cubic Si (111) with a cubic BaF2 (110) overlayer, coincidence cell 2 by ML-r²SCAN+rVV10 with HSE06 band edges → valence band offset Ev(BaF2) − Ev(Si) -5.2 eV
P-43m Cu3VS4(110) on R3m InGaZnO4(11-20) by ML-r²SCAN+rVV10 with HSE06 band edges → valence band offset Ev(Cu3VS4) − Ev(InGaZnO4) 1.8 eV
rhombohedral GaBO3 (10-14) with an orthorhombic Sr2SnS4 (100) overlayer by ML-r²SCAN+rVV10 with HSE06 band edges → valence band offset Ev(Sr2SnS4) − Ev(GaBO3) 2.7 eV
rhombohedral BaSiF6 (11-20) with a hexagonal ZnO (11-20) overlayer by ML-r²SCAN+rVV10 with HSE06 band edges → valence band offset Ev(ZnO) − Ev(BaSiF6) 3.5 eV
cubic ZnSe (100) with a PbFCl-type NdOCl (001) overlayer, coincidence cell 2 by ML-r²SCAN+rVV10 with HSE06 band edges (remark: 4f levels left out) → valence band offset Ev(NdOCl) − Ev(ZnSe) -2.4 eV
zircon-type TaBO4 (110) with an orthorhombic SrZrO3 (001) overlayer by ML-r²SCAN+rVV10 with HSE06 band edges → valence band offset Ev(SrZrO3) − Ev(TaBO4) -0.1 eV
rhombohedral KPrS2 (10-14) with a rhombohedral KNdS2 (10-14) overlayer by ML-r²SCAN+rVV10 with HSE06 band edges (remark: 4f levels left out) → valence band offset Ev(KNdS2) − Ev(KPrS2) 0.0 eV
Pm-3m TlBr(110) on P21/c SrNb2O6(010) by ML-r²SCAN+rVV10 with HSE06 band edges → valence band offset Ev(TlBr) − Ev(SrNb2O6) 1.9 eV